Estimates, from a fitted model

For each compound: ML-estimated melting point [K]; ML-estimated volume per atom [Å³]; ML-estimated bulk modulus [GPa]; ML-estimated formation enthalpy [eV/atom]; ML-estimated Debye θ [K]
PI₅ (phosphorus pentaiodide): 380 41.4 8.5 -0.08 97.0
ScCl: 1300 22.9 38.0 -1.7 312
NiTc₂: 1800 13.19 266 -0.04 458
CaRbI₃: 850 42.6 13.8 -1.8 125
Tl9SbS6: 710 27.8 20.7 -0.35 112
Rb0.78K0.22F: 1000 21.8 28.8 -2.9 243
Cd₃Rb₈Cl₁₄: 840 31.8 16.3 -2.0 164
Aea2 OCl: 150 21.5 6.4 -0.14 145
CSb₂: 990 20.7 48.9 0.43 239
Al₂Zr₂O₇: 2200 10.59 203 -3.6 719
K₃Sb₂Br₉: 790 35.9 13.7 -1.2 141
Rb₀.₉₅Na₀.₀₅Cl: 930 35.2 16.8 -2.2 171
Eu3Zn2Cd5Ge3S16: 1300 23.0 49.4 -1.1 248
B₂SnO₅: 1500 9.04 184 -2.4 695
LaK₃Cl₆: 940 32.2 17.4 -2.4 195
Pnma VFeSn: 1400 16.15 115 -0.09 358
I₂O₇: 460 14.39 28.2 -0.14 275
MoGe₂F₁₄: 370 14.12 14.2 -2.5 242
Te2O3: 970 15.65 47.9 -1.0 247
ZnAg6As2Se7: 830 23.0 37.2 -0.19 160
KGe₂: 900 27.3 30.3 -0.20 233
TeBr₂ (tellurium dibromide): 490 33.8 13.2 -0.32 125
P4₂/mnm Y₂Co₁₄B: 1500 12.78 149 -0.15 383
LaK₃I₆: 830 45.7 11.2 -1.7 116